Surrogate-model predictions

{"compound": "anatase (TiO2)", "system": "complex formed by silicon replacing titanium and chlorine replacing oxygen", "method": "ML-predicted HSE06", "binding energy for (Cl_O–Si_Ti)^{7+} formed from Cl_O^{7+} + Si_Ti^{0} (> 0 is attractive) [eV]": 0.97}
{"compound": "zinc-blende GaAs", "space_group": "F-43m", "system": "complex formed by interstitial chlorine and copper replacing gallium", "method": "estimated HSE06", "binding energy for (Cu_Ga–Cl_i)^{0} formed from Cu_Ga^{1-} + Cl_i^{1+} (> 0 is attractive) [eV]": 0.87}
{"compound": "hexagonal GeO2", "system": "complex formed by interstitial copper and iodine replacing oxygen", "method": "ML-HSE06", "binding energy for neutral defects (> 0 is attractive) [eV]": 2.47}
{"compound": "wurtzite GaN", "space_group": "P63mc", "system": "complex formed by interstitial sodium and interstitial sodium", "method": "estimated HSE06", "binding energy for neutral defects (> 0 is attractive) [eV]": -0.31}
{"compound": "wurtzite AlN", "space_group": "P63mc", "system": "complex formed by niobium replacing aluminum and calcium replacing aluminum", "method": "surrogate HSE06", "binding energy for (Ca_Al–Nb_Al)^{2+} formed from Ca_Al^{0} + Nb_Al^{2+} (> 0 is attractive) [eV]": 0.41}
{"compound": "rutile SnO2", "system": "complex formed by silicon replacing tin and germanium replacing tin", "method": "ML-predicted HSE06", "binding energy for Fermi level in the middle of the gap (> 0 is attractive) [eV]": 0.06}
{"compound": "2H-WSe2", "system": "complex formed by copper replacing tungsten and carbon replacing selenium", "method": "ML-HSE06", "binding energy for (C_Se–Cu_W)^{2-} formed from C_Se^{1-} + Cu_W^{1-} (> 0 is attractive) [eV]": 0.05}
{"compound": "zinc-blende InP", "space_group": "F-43m", "system": "Ti on In's site next to a vacancy of P", "method": "estimated HSE06", "binding energy for neutral defects (> 0 is attractive) [eV]": 0.67}
{"compound": "α-Al2O3", "system": "complex formed by interstitial copper and silicon replacing oxygen", "method": "ML-estimated HSE06", "binding energy for (Si_O–Cu_i)^{5+} formed from Si_O^{3+} + Cu_i^{2+} (> 0 is attractive) [eV]": -0.7}
{"compound": "zinc-blende SiC", "system": "complex formed by oxygen replacing silicon and silver replacing silicon", "method": "estimated HSE06", "binding energy for (Ag_Si–O_Si)^{0} formed from Ag_Si^{1-} + O_Si^{1+} (> 0 is attractive) [eV]": 2.2}
{"compound": "monoclinic ZrO2", "space_group": "P21/c", "system": "interstitial Fe next to interstitial Na", "method": "estimated HSE06", "binding energy for (Fe_i–Na_i)^{1-} formed from Fe_i^{1-} + Na_i^{0} (> 0 is attractive) [eV]": 0.59}
{"compound": "diamond cubic Si", "system": "complex formed by interstitial iron and substitutional sulfur", "method": "surrogate HSE06", "binding energy for (S_Si–Fe_i)^{1+} formed from S_Si^{1+} + Fe_i^{0} (> 0 is attractive) [eV]": 0.73}
{"compound": "HfZrO4", "space_group": "Pc", "system": "N on O's site next to Zn on Zr's site, an ordered alloy", "method": "ML-predicted HSE06", "binding energy for (N_O–Zn_Zr)^{1-} formed from N_O^{1+} + Zn_Zr^{2-} (> 0 is attractive) [eV]": 1.03}
{"compound": "Hf1 O4 Si1", "space_group": "I41/amd", "system": "complex formed by interstitial cobalt and gallium replacing silicon", "method": "ML-predicted HSE06", "binding energy for (Ga_Si–Co_i)^{1+} formed from Ga_Si^{1-} + Co_i^{2+} (> 0 is attractive) [eV]": 1.26}
{"compound": "2H-MoS2", "space_group": "P63/mmc", "system": "interstitial Cl next to interstitial K", "method": "estimated HSE06", "binding energy for (Cl_i–K_i)^{1+} formed from Cl_i^{0} + K_i^{1+} (> 0 is attractive) [eV]": 0.2}
{"compound": "Ga1 In1 O4 Zn1", "space_group": "P2/m", "system": "complex formed by nitrogen replacing oxygen and barium replacing zinc, chemically ordered alloy", "method": "estimated HSE06", "binding energy for Fermi level at the valence band maximum (> 0 is attractive) [eV]": 0.07}
{"compound": "o-HfO2", "space_group": "Pca21", "system": "complex formed by tin replacing hafnium and lutetium replacing hafnium", "method": "ML-estimated HSE06", "binding energy for (Lu_Hf–Sn_Hf)^{1+} formed from Lu_Hf^{1+} + Sn_Hf^{0} (> 0 is attractive) [eV]": 0.19}
{"compound": "diamond-cubic Ge", "system": "complex formed by interstitial manganese and substitutional silicon", "method": "ML-predicted HSE06", "binding energy for neutral defects (> 0 is attractive) [eV]": 0.13}
{"compound": "MgO", "space_group": "Fm-3m", "system": "B on Mg's site next to C on O's site", "method": "ML-HSE06", "binding energy for Fermi level in the middle of the gap (> 0 is attractive) [eV]": 2.4}
{"compound": "h-BN", "system": "complex formed by scandium replacing boron and a boron antisite on the nitrogen site", "method": "ML-predicted HSE06", "binding energy for (B_N–Sc_B)^{2+} formed from B_N^{1+} + Sc_B^{1+} (> 0 is attractive) [eV]": 2.78}
{"compound": "c-In2O3", "system": "complex formed by the oxygen vacancy and sulfur replacing oxygen", "method": "estimated HSE06", "binding energy for (S_O–V_O)^{4+} formed from S_O^{2+} + V_O^{2+} (> 0 is attractive) [eV]": -0.64}
{"compound": "C", "space_group": "Fd-3m", "system": "complex formed by interstitial nitrogen and substitutional magnesium", "method": "estimated HSE06", "binding energy for (Mg_C–N_i)^{0} formed from Mg_C^{0} + N_i^{0} (> 0 is attractive) [eV]": 4.26}
{"compound": "zircon (ZrSiO4)", "system": "complex formed by interstitial hydrogen and chlorine replacing oxygen", "method": "estimated HSE06", "binding energy for neutral defects (> 0 is attractive) [eV]": 3.2}
{"compound": "wurtzite ZnO", "space_group": "P63mc", "system": "Y on Zn's site next to interstitial Fe", "method": "ML-HSE06", "binding energy for (Y_Zn–Fe_i)^{1+} formed from Y_Zn^{1+} + Fe_i^{0} (> 0 is attractive) [eV]": 0.08}
{"compound": "rhombohedral LaAlO3", "system": "complex formed by tungsten replacing lanthanum and sodium replacing aluminum", "method": "ML-predicted HSE06", "binding energy for neutral defects (> 0 is attractive) [eV]": 6.45}
{"compound": "CuAu-I ordered In0.5Ga0.5As", "space_group": "P-4m2", "system": "complex formed by the gallium vacancy and manganese replacing gallium, chemically ordered alloy", "method": "ML-predicted HSE06", "binding energy for (Mn_Ga–V_Ga)^{1-} formed from Mn_Ga^{0} + V_Ga^{1-} (> 0 is attractive) [eV]": 0.15}
{"compound": "cubic AlAs", "system": "complex formed by interstitial oxygen and interstitial cobalt", "method": "ML-HSE06", "binding energy for Fermi level in the middle of the gap (> 0 is attractive) [eV]": 0.25}
{"compound": "zinc-blende GaP", "space_group": "F-43m", "system": "Li on Ga's site next to Zr on Ga's site", "method": "ML-HSE06", "binding energy for (Li_Ga–Zr_Ga)^{0} formed from Li_Ga^{1-} + Zr_Ga^{1+} (> 0 is attractive) [eV]": 0.57}
{"compound": "zinc-blende ZnTe", "system": "complex formed by interstitial sodium and yttrium replacing zinc", "method": "ML-HSE06", "binding energy for neutral defects (> 0 is attractive) [eV]": 0.79}
{"compound": "cuprite (Cu2O)", "system": "complex formed by tin replacing copper and indium replacing copper", "method": "ML-predicted HSE06", "binding energy for neutral defects (> 0 is attractive) [eV]": 0.16}
{"compound": "alpha-quartz SiO2", "system": "complex formed by scandium replacing silicon and arsenic replacing oxygen", "method": "surrogate HSE06", "binding energy for (As_O–Sc_Si)^{2-} formed from As_O^{1-} + Sc_Si^{1-} (> 0 is attractive) [eV]": -0.89}